This document contains no calculations or measurements, only machine-learned estimates of what each named method would give. Some random noise has been added.

With the estimated r2SCAN functional, the dopant segregation energy (best interface site relative to the semiconductor interior, negative if the interface is preferred) for an extra Na atom between lattice sites at the buried interface of Sc3Si5-covered Ge(001) (remark: an idealized interface) works out to -1.07 eV.
Note that the estimated HSE06 pair dissociation energy (energy needed to split the neutral pair into isolated neutral defects) for a vacant Hf site with the Bi-on-Zr substitution as its nearest neighbour in HfZrO4 (Pc) is 3.1 eV.
This section concerns Y(0001) bonded to MgO(001) (rock salt structure) with B at a dose of 6.8e14 cm^-2 in between (remark: not checked against measurements), whose separation energy per unit area (after relaxation, impurity kept on the side that minimizes the energy) in estimated r2SCAN is 0.51 J/m².
Property: relaxed adhesion energy (work per area to split the interface, minimized over which surface keeps the impurity); system: Cr(110) on NbO(110) (niobium monoxide structure) with P at 1/3 monolayer coverage trapped beneath the film (remark: this method has passed no lab check, and failed one on pairs that react); estimated r2SCAN+rVV10 value: 2.6 J/m².
Note on In(101) on Nb-ended 211 MAX-type Nb2AlC(0001) with Cr at 1.25 monolayer coverage between them (remark: this method has passed no lab check, and failed one on pairs that react): work of separation with estimated r2SCAN+rVV10 is 3.3 J/m².
Result for the nearest-neighbour pair of the C_Si substitutional defect and Zr at an interstitial site in SiGe (F-43m), estimated HSE06 level, defect-pair binding energy (all species neutral, positive for attraction): about 0.5 eV.
Estimated HSE06 pairwise binding energy for the nearest-neighbour configuration of the Cu_i defect and substitutional Co on the C site in diamond (remark: all defects neutral): 5.2 eV.
